1. Ge17H12AgClP2O (space group P-1): ML-r2SCAN+rVV10 valence-band hole effective mass 1.14 mₑ
2. distrontium silicide (space group Pnma), Si self-interstitial: ML-r2SCAN with HSE06 band edges (remark: further charges may be stable) (+/0) thermodynamic transition level above the valence band edge 0.47 eV